Estimates, from a fitted model

Columns: ML-estimated heat conductivity [W/(m K)]; ML-estimated formation enthalpy [eV/atom]; ML-estimated Debye temperature [kelvins]; ML-estimated hardness [GPa]
Sm2Be2SiO7: 3.50 -3.5 570 12
K2ZrTeO6: 6.4 -2.4 600 8
K2SnAs2: 1.27 -0.48 180 1.6
CuSbSCl2: 0.95 -0.65 230 1.2
CrOI: 5.8 -1.5 240 4.6
LaBaSeN: 1.64 -1.8 220 3.6
AlInS3: 1.40 -1.1 270 3.3
Mg0.6Zn0.4SnPAs: 2.79 -0.35 300 4.5
LiY0.33Lu0.67F4: 3.96 -4.0 380 2.7
Ta4SnTe4: 1.52 -0.33 170 2.7
TiTl2EuSe4: 0.450 -1.2 140 1.2
Mg(BTe2)2: 3.91 -0.22 200 3.2
SiB: 37.0 -0.07 910 19
TbNdO3: 2.02 -3.8 400 7.4
Ta2PdO6: 7.0 -2.5 430 10
Cr2GeS4: 1.63 -0.72 360 3.7
Cs3Fe2Se4: 1.11 -1.0 140 1.1
YCoSb: 2.45 -0.76 310 5.9
SbMoAu: 6.6 -0.02 210 4.6
Cd0.05Zn0.95Te (space group F-43m): 6.5 -0.59 220 1.1
B2PW5: 22.5 -0.27 410 19
MoTe1.3Se0.7 (space group P21/m): 8.4 -0.44 190 2.3
Ge0.9Sb0.1: 7.2 0.03 290 5.3
BeAl1.98Cr0.02O4: 28.6 -3.4 1000 18
Ca4I6O: 0.79 -2.1 150 1.0
Na4Si4S16Ir3: 2.02 -0.9 260 3.1
Gd2GeTeO4: 2.13 -2.8 310 5.9
Cs6TeCo9O15: 1.77 -1.5 240 4.0
Ca3Mg2In4Te11: 0.70 -0.9 170 1.7
ZnGePAs: 9.7 -0.25 360 9
Mg(GaTe2)2: 2.15 -0.60 190 2.4
Ca2LaSb2 (space group P-3m1): 1.88 -1.2 230 2.8